formula  symmetry  system  theory  remark  result
IrPdSb6  C2/m  -  ML-DFT-r2SCAN  -  bulk modulus K 91 GPa
HfGe2/CdSe(0001) metal-semiconductor junction  -  -  ML-DFT-r2SCAN  -  interface energy per unit area -0.51 J/m²
CaLiRuF6  P-1  -  ML-DFT-HSE06  -  estimated bandgap energy 2.72 eV
YAg5In  Pnma  neutral yttrium vacancy, in the yttrium-rich limit  ML-DFT-r2SCAN  -  E_f 2.57 eV
BaAgF6  P-1  -  ML-r2SCAN+rVV10  -  bulk modulus K 51.4 GPa
B2 ThTe(100)/monoclinic Hf2Te(100) interface, coincidence cell 3  -  -  ML-r2SCAN+rVV10  this method failed a lab check  work of separation W_sep 2.30 J/m²
GdMg2Ir  Cmcm  neutral iridium vacancy, in the iridium-rich limit  ML-r2SCAN+rVV10  -  E_f 2.38 eV
AgPd5S  P4/mmm  (001) surface  ML-RPBE  -  energy of adsorption of CO (GGA-RPBE) -1.35 eV
amorphous Al43La31As26 oxide  -  -  ML-DFT-HSE06  a learned potential made the glass  estimated band gap including tail states 5.19 eV
Hf5Sb2  C2/c  (110) surface  ML-DFT-r2SCAN  -  surface energy σ 1.37 J/m²
Ac2Mo3O12  Pbcn  Mo and Ac on each other's sites, charge: 0  ML-DFT-r2SCAN  -  antisite pair formation energy (nearby sites) 6.00 eV
Sn(101)/1L WSSe (Se side down) junction  -  -  ML-r2SCAN+rVV10 with HSE06 band edges  this method failed a lab check  electron Schottky barrier 1.10 eV